Crystal  Space group  System  Functional  Remark  Result
monoclinic Bi5Nb3O16  P2  -  ML-hybrid DFT (HSE06)  -  high-frequency dielectric constant ε_∞ 5.4
SrCu2B5SbO12  P1  -  ML-DFT (r2SCAN)  -  total (electronic + ionic) dielectric constant 8
amorphous 86.2SiO2·6.4Al2O3·7.4CaO  -  -  ML-DFT (r2SCAN)  a learned potential made the glass  ε(0) 4.7
Mg3MoN4  P-62m  -  ML-r2SCAN+rVV10  -  shear elastic modulus 88 GPa
orthorhombic La3In5  Cmcm  neutral V_In defect, In-rich growth conditions  ML-DFT (r2SCAN)  -  ΔE_f 1.4 eV
amorphous Ge8S92  -  -  ML-r2SCAN+rVV10  a learned potential made the glass  density 2.2 g/cm^3
hexagonal RbCr3Se3  P63/m  -  ML-DFT (r2SCAN)  -  CBM effective mass 1.0 m0
tetragonal Gd7Sc2Mo2Se4  I4mm  -  ML-hybrid DFT (HSE06)  -  predicted VBM–CBM gap 0.0 eV